# Values estimated by a neural network for possibly hypothetical materials

[ML-r2SCAN] Cr3Mo2Rh in P4/mmm: Debye temperature TD = 447 K
[ML-r2SCAN] V12PdSi3 in Pmmm: Debye temperature TD = 553 K
[ML-r2SCAN] Nb6VSi in Pm-3: Debye temperature TD = 419 K
[ML-r2SCAN] Ra3La2O6 in I4/mmm: Debye temperature TD = 236 K
[ML-r2SCAN] YRh2Pd3 in Cmmm: Debye temperature TD = 341 K
[ML-r2SCAN] TiRu4Bi12 in Im-3: Debye temperature TD = 213 K
[ML-r2SCAN] Sc19Sb3PSeS12 in C2: Debye temperature TD = 445 K
[ML-r2SCAN] CaNi2P2 in I4/mmm: Debye temperature TD = 542 K